# Learned estimates of DFT results for known or invented materials (not first-principles results)

## BaS(100) [Fm3̄m] with an Y₂BiO₂(101) [I4/mmm] overlayer, lattice match 2
ML-r2SCAN+rVV10 with HSE06 band edges results
remark: this method failed a lab check
hole barrier: 2.45 eV

## V₂MoO₈(010) [Cmm2] with a SrHg(111) [Pm3̄m] overlayer
ML-r2SCAN+rVV10 with HSE06 band edges results
remark: this method failed a lab check
hole barrier: 2.08 eV